Y3Si5/GaN(000-1) contact
functional: ML-DFT (r2SCAN)
interface energy: 0.26 J/m²

Fe3Si/AlGaAs2(110) contact
functional: ML-DFT (r2SCAN)
interface energy: 2.18 J/m²

VRh/3C-SiC(100) contact
functional: ML-DFT (r2SCAN)
interface energy: 1.28 J/m²

YRh2/GaSb(100) contact
functional: ML-DFT (r2SCAN)
interface energy: 0.17 J/m²

LaRh2 on Si(111)
functional: ML-DFT (r2SCAN)
interface energy: -1.14 J/m²

Ba on AlAs(001)
functional: ML-DFT (r2SCAN)
interface energy: -1.65 J/m²

ZrC/Cd2SeTe(110) contact
functional: ML-DFT (r2SCAN)
interface energy: 0.52 J/m²

Fe/N-terminated diamond(100) contact
functional: ML-DFT (r2SCAN)
interface energy: 4.89 J/m²

TiNi3 on AlGaAs2(110)
functional: ML-DFT (r2SCAN)
interface energy: 1.14 J/m²

NiGe/CdSe(000-1) contact
functional: ML-DFT (r2SCAN)
interface energy: 1.12 J/m²

VNi3 on Si(110), with segregated Li
functional: ML-DFT (r2SCAN)
interface energy: -0.10 J/m²

Co2Si/ZnTe(001) contact
functional: ML-DFT (r2SCAN)
interface energy: 1.71 J/m²

VAu2/GaAs(110) contact
functional: ML-DFT (r2SCAN)
interface energy: 0.83 J/m²

HfSn/Si(111) contact, with Mo segregation
functional: ML-DFT (r2SCAN)
interface energy: 0.38 J/m²

Mn3GaC/InAlP2(110) contact
functional: ML-DFT (r2SCAN)
interface energy: 1.92 J/m²

VSi2/diamond(110) contact
functional: ML-DFT (r2SCAN)
interface energy: 4.06 J/m²

HfSn/Ge(111) contact
functional: ML-DFT (r2SCAN)
interface energy: 0.23 J/m²

ZrIr3/6H-SiC(000-1) contact
functional: ML-DFT (r2SCAN)
interface energy: 1.25 J/m²

LaTe/diamond(100) contact
functional: ML-DFT (r2SCAN)
interface energy: 4.16 J/m²

CaGe/InP(110) contact
functional: ML-DFT (r2SCAN)
interface energy: -0.23 J/m²

Ti2AlC/AlAs(110) contact
functional: ML-DFT (r2SCAN)
interface energy: 0.46 J/m²

IrGa on 6H-SiC(000-1)
functional: ML-DFT (r2SCAN)
interface energy: 0.99 J/m²

Mo2C/InGaAs2(001) contact
functional: ML-DFT (r2SCAN)
interface energy: 1.57 J/m²

PtAl2/GaP(110) contact
functional: ML-DFT (r2SCAN)
interface energy: 1.04 J/m²